ML estimates for possibly hypothetical materials:

We ran ML-r2SCAN+rVV10 on double-layer black P (remark: this method failed a lab check) and found that its work of separation is 0.37 J/m². When 2L-RuS₂Cl₂ is calculated with ML-r2SCAN+rVV10 (remark: this method failed a lab check), the work of separation is 0.25 J/m². When bilayer HfTeSe is calculated with ML-r2SCAN+rVV10 (remark: this method failed a lab check), the work of separation is 0.29 J/m². We ran ML-r2SCAN+rVV10 on 2L-CoCl₂ (remark: this method failed a lab check) and found that its work of separation is 0.21 J/m². When bilayer Nb2NiSe6 is calculated with ML-r2SCAN+rVV10 (remark: this method failed a lab check), the work of separation is 0.35 J/m². We ran ML-r2SCAN+rVV10 on 2L-InOBr (remark: this method failed a lab check) and found that its work of separation is 0.21 J/m². When 2L-YSeBr is calculated with ML-r2SCAN+rVV10 (remark: this method failed a lab check), the work of separation is 0.20 J/m². When 2L-MnBi₂Se₄ is calculated with ML-r2SCAN+rVV10 (remark: this method failed a lab check), the work of separation is 0.30 J/m². We ran ML-r2SCAN+rVV10 on 2L-P₂O₃ (remark: this method failed a lab check) and found that its work of separation is 0.21 J/m². We ran ML-r2SCAN+rVV10 on 2L-LiNH₃I (remark: this method failed a lab check) and found that its work of separation is 0.27 J/m². When 2L-Nb₂TiS₂ is calculated with ML-r2SCAN+rVV10 (remark: this method failed a lab check), the work of separation is 0.49 J/m². We ran ML-r2SCAN+rVV10 on 2L-Bi₂S₃ (remark: this method failed a lab check) and found that its work of separation is 0.27 J/m².